Values estimated by a neural network (not first-principles results):

ML-r²SCAN+rVV10 run on Ga7VBi8 (F-43m) finished: K0 = 46 GPa
ML-r²SCAN run on ZrMn3 (P1), (001) surface finished: surface formation energy = 1.9 J/m^2
ML-GGA-PBEsol run on NiPt2Zn (P4/mmm) finished: K0 = 227 GPa
ML-r²SCAN run on Ta (Pm-3n), dilute Sn solute finished: solution energy E_sol (elemental solute reference) = -0.5 eV
ML-HSE06 run on AsCuS4 (P-1), (110) surface, from the bulk band edges finished: ionization energy = 6.2 eV
ML-r²SCAN run on ZrN (P6_3/mmc) finished: K0 = 258 GPa
an ML model of a dielectric-dependent hybrid+SOC run on β-(In0.125Ga0.875)2O3/β-AlGaO3 interface (substrate: β-Al0.75Ga1.25O3(−201)) (remark: this method failed a lab check) finished: band offset CBM(β-AlGaO3) − CBM(β-In0.25Ga1.75O3) = 1.0 eV
ML-r²SCAN+rVV10 with HSE06 band edges run on Pm-3m ScAl3(110) on Fd-3m La2Sn2O7(100) (remark: this method failed a lab check) finished: electron injection barrier = 0.4 eV
ML-r²SCAN run on Cs5Ge2TeS6 (C2/m) finished: electron effective mass = 4 m_e
ML-r²SCAN+U run on Na8Zn3NiC8O24 (Imm2) finished: electron effective mass = 7 m_e
ML-r²SCAN+rVV10 run on RbKAu4P2 (I-4m2) finished: hole effective mass mh* = 0.5 m_e
ML-r²SCAN+rVV10 with HSE06 band edges run on MgSiN2(010) covered by CuAu(101) finished: electron injection barrier = 3.2 eV